A fitted model's guesses for real and hypothetical materials:

Calculations on La2Zr4ThO4S5 (#115) with ML-r²SCAN yield a bulk modulus of 121 GPa.
Calculations on the S_Al defect in cubic spinel zinc thioaluminate with ML-r2SCAN with HSE06 band edges (remark: further charges may be stable) yield a transition level above valence band (0/-1) of 2.2 eV.